Estimated by a model fitted to DFT

| crystal | space group | case | method | remark | result |
|---|---|---|---|---|---|
| orthorhombic HfO2 | Pca2_1 | Te hopping between interstitial positions, polar orthorhombic, q=0 | surrogate DFT (r2SCAN) | - | migration barrier 1.14 eV |
| 4H-SiC | P6_3mc | nearest-neighbor Mn_i–Va_C pair | ML-estimated hybrid DFT (HSE06) | shallow levels aren't counted | transition level below conduction band (+2/+1) 2.34 eV |